formula & symmetry & case & theory & VBM depth below vacuum [eV] \\
\hline
LiSiB & P$\bar{6}$m2 & (11$\bar{2}$2) face, from the bulk band edges & ML-HSE06 & 4.08 \\
Cs3OsF7 & P4/mbm & (110) surface, from the bulk band edges & ML-HSE06 & 4.84 \\
silver indium sulfide (AgInS$_2$) & R$\bar{3}$m & (01$\bar{1}$5) face, from the bulk band edges & ML-r²SCAN & 5.55 \\
Ca$_2$NiMoO$_6$ & P2$_1$/c & (001) face, from the bulk band edges & ML-r²SCAN+U & 4.95 \\
Tl3BO3 & P63/m & (11-20) surface, from the bulk band edges & ML-r²SCAN & 4.51 \\
spinel Y$_2$MgTe$_4$ & - & (311) face, from the bulk band edges & ML-r²SCAN+rVV10 & 5.59 \\
Ca$_2$CdO$_2$Cl$_2$ & C2/m & (20$\bar{1}$) face, from the bulk band edges & ML-HSE06 & 6.99 \\
MgCd2O2Se & Cmc21 & (110) surface, from the bulk band edges & ML-HSE06 & 6.51 \\
Sr(As3)2 & Fddd & (011) surface, from the bulk band edges & ML-HSE06 & 4.77 \\
RbHg$_4$(BO$_3$)$_3$ & P2/c & (11$\bar{1}$) face, from the bulk band edges & ML-r²SCAN & 6.14 \\
wurtzite boron antimonide & - & (10$\bar{1}$0) face, from the bulk band edges & ML-HSE06 & 4.41 \\
BaYNaSe$_3$ & Cmcm & (111) face, from the bulk band edges & ML-r²SCAN+rVV10 & 4.72 \\